CaTl on amorphous HfO2 by ML-r2SCAN (remark: a learned potential made the glass; this method failed a lab check) => effective work function 3.3 eV
largely disordered BeHf/amorphous alumina gate stack, with 4.5 O/nm² at the interface by ML-r2SCAN (remark: a learned potential made the glass; this method failed a lab check) => effective work function 3.5 eV
crystalline Ta<sub>3</sub>Pb/amorphous zirconia gate stack, with 4.5 O/nm² at the interface by ML-r2SCAN (remark: a learned potential made the glass; this method failed a lab check) => effective work function 3.9 eV
ZrMo/amorphous silica gate stack by ML-r2SCAN (remark: a learned potential made the glass; this method failed a lab check) => effective work function 3.7 eV
Ru<sub>3</sub>Lu/amorphous zirconia gate stack by ML-r2SCAN (remark: a learned potential made the glass; this method failed a lab check) => effective work function 4.0 eV
Cr3Ti on amorphous HfO2 by ML-r2SCAN (remark: a learned potential made the glass; this method failed a lab check) => effective work function 3.8 eV
crystalline PtTiC2 on amorphous Al2O3 with 7 O/nm² between them by ML-r2SCAN (remark: a learned potential made the glass; this method failed a lab check) => effective work function 4.9 eV
ZnNb/amorphous alumina gate stack by ML-r2SCAN (remark: a learned potential made the glass; this method failed a lab check) => effective work function 3.9 eV
Hf<sub>3</sub>Re/amorphous silica gate stack by ML-r2SCAN (remark: a learned potential made the glass; this method failed a lab check) => effective work function 3.6 eV
V<sub>3</sub>Fe/amorphous hafnium silicate gate stack by ML-r2SCAN (remark: a learned potential made the glass; this method failed a lab check) => effective work function 4.1 eV
PdZr/amorphous silica gate stack by ML-r2SCAN (remark: a learned potential made the glass; this method failed a lab check) => effective work function 3.9 eV
largely disordered ZnAg on amorphous Al2O3 with 4.5 O/nm² between them by ML-r2SCAN (remark: a learned potential made the glass; this method failed a lab check) => effective work function 5.1 eV
Sb<sub>3</sub>Pd/amorphous zirconia gate stack by ML-r2SCAN (remark: a learned potential made the glass; this method failed a lab check) => effective work function 4.7 eV
crystalline silicon/amorphous alumina gate stack, with 4.5 O/nm² at the interface by ML-r2SCAN (remark: a learned potential made the glass; this method failed a lab check) => effective work function 4.0 eV
largely disordered PtTl/amorphous silica gate stack by ML-r2SCAN (remark: a learned potential made the glass; this method failed a lab check) => effective work function 3.9 eV
crystalline IrC/amorphous alumina gate stack, with 7 O/nm² at the interface by ML-r2SCAN (remark: a learned potential made the glass; this method failed a lab check) => effective work function 5.4 eV